Estimates for ideal, clean interfaces

{"formula": "BaWO4(101) [I4_1/a] with a CaPdF6(01-12) [R-3] overlayer", "xc": "estimated r2SCAN+rVV10", "interfacial work of separation [J/m²]": 0.44}
{"formula": "Im-3m Ta(110) on Cmcm InPO4(001)", "xc": "estimated r2SCAN+rVV10", "remark": "this method failed a lab check: work of separation", "interfacial work of separation [J/m²]": 2.41}
{"formula": "Ba2NF(0001) [R-3m] with a Bi2O2S(021) [Pnnm] overlayer", "xc": "estimated r2SCAN+rVV10", "interfacial work of separation [J/m²]": 0.59}
{"formula": "Fm-3m CdO(100) on Pm-3m SrTiO3(100)", "xc": "estimated r2SCAN+rVV10", "interfacial work of separation [J/m²]": 1.58}